| Compound | Space group | System | Functional | Lattice thermal conductivity without isotope scattering [W/mK] |
|---|---|---|---|---|
| ordered In0.2Ga0.8As | Imm2 | at 300 K | ML-r²SCAN+rVV10 | 20.7 |